{"compound": "As₄O₁₁Sb₄Se", "space_group": "Pc, no. 7", "method": "ML-r2SCAN", "r2SCAN high-frequency relative permittivity": 4.4}
{"compound": "Sn(100) on TiSi(110) (FeB structure)", "method": "ML-r2SCAN+rVV10", "remark": "this method failed a lab check", "W_sep [J/m²]": 1.5}
{"compound": "P63mc InN(10-10) on P42/nmc HfO2(001)", "method": "ML-r2SCAN+rVV10", "remark": "this method failed a lab check", "W_sep [J/m²]": 1.4}
{"compound": "MgNa₂S₂", "space_group": "Ibam, no. 72", "system": "sodium–sulfur anti-site defect pair, charge: 0", "method": "ML-r2SCAN+rVV10", "energy required to interchange two atoms on nearby lattice sites [eV]": 4.5}